Surrogate-model predictions

Formula	Symmetry	System	Theory	Remark	Result
HfZrO4	Pc	Cd on Zr's site next to Mg on Zr's site, an ordered alloy	surrogate HSE06	shallow levels aren't counted	charge transition level (-1/-2) below the conduction band minimum 4.22 eV
silicon	-	Cl-on-Si substitution and Se occupying one Si site side by side	estimated HSE06	shallow levels aren't counted	E_C − ε(+1/0) 0.16 eV